{"compound": "C57Si19H12Ca12 glass (1.980 g/cm3)", "method": "ML-r²SCAN+rVV10", "remark": "a learned potential made the glass", "Young's modulus [GPa]": 108}